Surrogate-model predictions for known or invented materials:

According to ML-r²SCAN shifted to the HSE06 gap + SOC, ZnTlLiSe2 in No. 12 has a refractive index at 589 nm of 3.12.
According to ML-r²SCAN shifted to the HSE06 gap, VLi4AsO8 in No. 4 has a refractive index at 589 nm of 1.83.
According to ML-r²SCAN+rVV10 shifted to the HSE06 gap, C15H8I2O3 in No. 2 has a refractive index at 589 nm of 2.03.
At the ML-r²SCAN shifted to the HSE06 gap level, SrAgAs in P4/nmm shows a refractive index at 589 nm of 3.88.
According to ML-r²SCAN+rVV10 shifted to the HSE06 gap, Bi2SrS4 in No. 166 has a refractive index at 589 nm of 3.39.
According to ML-r²SCAN shifted to the HSE06 gap, Zn2(PoO3)F2 in Pnma has a refractive index at 589 nm of 1.96.
According to ML-r²SCAN shifted to the HSE06 gap, Na5BF8 in No. 82 has a refractive index at 589 nm of 1.336.
According to ML-r²SCAN+rVV10 shifted to the HSE06 gap, ordered PbSe0.2S0.8 in No. 12 has a refractive index at 589 nm of 4.72.
At the ML-r²SCAN+rVV10 shifted to the HSE06 gap level, Tl2ScPuSe4 in P2/m shows a refractive index at 589 nm of 3.07.
At the ML-r²SCAN shifted to the HSE06 gap + SOC level, SnLaTlH6 in No. 163 shows a refractive index at 589 nm of 3.02.
At the ML-r²SCAN+rVV10 shifted to the HSE06 gap level, AsH35C9N21O5 in No. 2 shows a refractive index at 589 nm of 1.69.
At the ML-r²SCAN+rVV10 shifted to the HSE06 gap level, Cd2Rb2CsCl7 in No. 139 shows a refractive index at 589 nm of 1.73.
At the ML-r²SCAN+rVV10 shifted to the HSE06 gap level, C24H23IrO5Se in P1 shows a refractive index at 589 nm of 1.93.
According to ML-r²SCAN shifted to the HSE06 gap, ordered Ba1.5Sr0.5Ge in No. 72 has a refractive index at 589 nm of 3.66.
At the ML-r²SCAN shifted to the HSE06 gap + SOC level, NaBiK2Br6 in No. 14 shows a refractive index at 589 nm of 2.07.
According to ML-r²SCAN+rVV10 shifted to the HSE06 gap, Sr3AsP in No. 15 has a refractive index at 589 nm of 3.27.
According to ML-r²SCAN+U shifted to the HSE06 gap, ordered Cs1.5Rb1.5CoO3 in No. 2 has a refractive index at 589 nm of 1.86.
According to ML-r²SCAN shifted to the HSE06 gap, ZrMnLa2O6 in No. 14 has a refractive index at 589 nm of 2.12.
According to ML-r²SCAN+rVV10 shifted to the HSE06 gap, B9H5N3 in No. 14 has a refractive index at 589 nm of 1.99.
According to an ML model of an independent-particle absorption spectrum (r²SCAN+rVV10, shifted to HSE06's gap), W7Sn4Se14Cl8 in No. 143 has a refractive index at 589 nm of 3.42.
According to ML-r²SCAN shifted to the HSE06 gap, Hf3Ag2Cl9 in No. 12 has a refractive index at 589 nm of 2.14.
At the ML-r²SCAN shifted to the HSE06 gap level, ZrAs2O7 in C2/m shows a refractive index at 589 nm of 1.77.
At the ML-r²SCAN shifted to the HSE06 gap level, Ru2LuBa3O9 in No. 1 shows a refractive index at 589 nm of 2.49.
At the ML-r²SCAN+rVV10 shifted to the HSE06 gap level, K2CoS2 in Ibam shows a refractive index at 589 nm of 2.02.
According to ML-r²SCAN+rVV10 shifted to the HSE06 gap, C3H19NNa2O12As2 in No. 2 has a refractive index at 589 nm of 1.57.
At the ML-r²SCAN shifted to the HSE06 gap level, ZrTe3O8 in Ia-3 shows a refractive index at 589 nm of 2.12.
According to ML-r²SCAN+rVV10 shifted to the HSE06 gap, ZnNa2SiSe4 in No. 121 has a refractive index at 589 nm of 2.49.
At the ML-r²SCAN+rVV10 shifted to the HSE06 gap level, Te16H11N3O2 in No. 2 shows a refractive index at 589 nm of 3.60.
According to ML-r²SCAN+rVV10 shifted to the HSE06 gap, C19H14NOAsS in No. 2 has a refractive index at 589 nm of 1.98.
At the ML-r²SCAN shifted to the HSE06 gap level, K3AgRe2O9 in Cc shows a refractive index at 589 nm of 1.95.
According to ML-r²SCAN+rVV10 shifted to the HSE06 gap, SnTl4Se4 in No. 14 has a refractive index at 589 nm of 3.84.
According to ML-r²SCAN+rVV10 shifted to the HSE06 gap, Cs5IF4 in No. 12 has a refractive index at 589 nm of 1.63.